Estimates, from a fitted model

For each compound: ML-estimated elastic constant c12 [gigapascals]; ML-estimated bulk modulus [GPa]; ML-estimated volume per atom [Å³]
Sn3Sr 30.4 40.4 28.2
VHf 79 111 18.12
Sc0.1V0.9 106 144 14.80
Cu0.97Au0.03 (Fm-3m) 123 143 11.93
VGe3 53 118 15.74
Zr3.13Ge0.87 77 110 21.1
Mn3Sc2Pb3O12 70 122 12.25
Ti0.7V0.3 (Im-3m) 99 112 16.44
Fe0.77Ni0.23 123 131 12.09
Mn3In2(SiO4)3 109 156 11.09
Ge4Te5 23.0 33.5 27.8
WPtCa 96 144 19.39
Ta0.06Nb0.94C0.964 126 303 11.07
COs3 256 395 11.98
ordered Cs0.5Rb0.5F 14.2 27.0 24.4
LiBr0.26Cl0.74 21.9 31.9 18.32